- ThHPoI in R3m: ML-r²SCAN+rVV10 ab-plane hole mass 0.7 m₀
- Ti2Rh2Ga in Immm: ML-r2SCAN meta-GGA imaginary dielectric function ε_2 (interband only) at 3 eV 21
- In2TeS2 in No. 12: ML-r²SCAN+rVV10 Poisson coefficient 0.29
- Mn3Al4Cr3Ag2Rh12 in No. 148: ML-r2SCAN meta-GGA transverse sound velocity 3.1 km/s